Machine-learning estimates for known or invented materials (not calculations):

With ML-r2SCAN+rVV10, we obtain for monoclinic Cs₂Co₂UTe₆ [C2/m] an estimated VBM–CBM gap of 0.10 eV. With ML-r2SCAN, we obtain for monoclinic BaCa₃Pa₄Pb₈O₂₄ [P2/c] an effective mass of electrons of 1.70 m₀.